Learned estimates of DFT results for real and hypothetical materials (not calculations)

With ML-r2SCAN, we obtain for tetragonal Ag2BS4Sr (I-42m) a shear modulus of 27.0 GPa. With ML-r2SCAN, we obtain for rhombohedral B3MnNiO9Zr (R-3) a hole mass of 3.9 m_e. Calculations on orthorhombic Cl2Mo2O5 (Pnma) with ML-r2SCAN yield a hole mass of 3.5 m_e. With ML-r2SCAN, we obtain for Sr2CaGa (P4/mmm) a plasma frequency of 3.29 eV. With ML-r2SCAN+rVV10, we obtain for amorphous Ta0.47W0.34Nb0.19Ox (remark: a learned potential made the glass) a Young's modulus of 58 GPa. Calculations on cubic LaLiO6RaTe (F-43m) with ML-HSE06 yield an estimated band gap of 4.98 eV. With ML-r2SCAN, we obtain for orthorhombic Mg3Rh2Pt intermetallic (Cmmm) a plasma frequency of 6.03 eV. Calculations on amorphous La–B–C–N (27 at.% La, 36 at.% B, 26 at.% C and 11 at.% N, 2.850 g/cc) with ML-r2SCAN (remark: a learned potential made the glass) yield a static dielectric constant of 17.3.